Values estimated by a neural network for real and hypothetical materials (not first-principles results)

CaF2(110)/YTaO4(11-1) heterojunction by ML-r²SCAN+rVV10 with HSE06 band edges => valence offset (film less substrate) -2.4 eV
1L-SnSe/ZrSiSe interface by ML-r²SCAN+rVV10 with HSE06 band edges (remark: this method failed a lab check) => electron barrier 1.4 eV
Ca3 O12 Te2 Zn3 (space group Ia-3d), antisite zinc on the tellurium sublattice (ZnTe), optimal growth conditions for forming the defect by ML-r²SCAN with HSE06 band edges (remark: further charges may be stable) => formation energy with Fermi level in mid gap 6.0 eV
amorphous W63Hf33Ni4 by ML-r2SCAN meta-GGA (remark: a learned potential made the glass) => formation energy 0.3 eV/atom
Bi2 Mn1 Y1 (space group P-3m1) by ML-r2SCAN meta-GGA => plasma frequency 3.2 eV
N16 Sc1 Zr11 (space group C2/m) by ML-r²SCAN+rVV10 => plasma frequency 1.7 eV
Ag1 Co2 La5 (space group Pm-3m) by ML-r²SCAN+rVV10 => bulk modulus 43 GPa
Ga3O3(NbO4) (space group R3m), neutral O vacancy, O-rich by ML-r2SCAN meta-GGA => formation energy 4.7 eV
P-3m1 HfTe2(0001) on Fm-3m Na2Se(111) by ML-r²SCAN+rVV10 (remark: this method failed a lab check) => work of separation 0.3 J/m²
amorphous Zr0.86Ca0.14O0.589N0.847 by ML-r²SCAN+rVV10 (remark: a learned potential made the glass) => density 5.2 g/cm³
amorphous As33Ga8Te36Se23 by ML-r²SCAN+D3 (remark: a learned potential made the glass) => predicted gap without tail states 1.2 eV
Zr4Nb2NiGe6C6 (space group Cm) by ML-r2SCAN meta-GGA => formation energy -0.5 eV/atom
Fe3Si contact on GaSb(110) by ML-r2SCAN meta-GGA => interface energy 2.0 J/m²
silver bismuth diselenide (space group R-3m) by ML-r²SCAN and r²SCAN+rVV10 => static dielectric constant 90
Au1 Bi1 Yb1 (space group P6_3mc), (11-20) facet by ML-r²SCAN+rVV10 => work function 4.0 eV
CaAl2 on GaN(0001) by ML-r2SCAN meta-GGA => interface energy -0.3 J/m²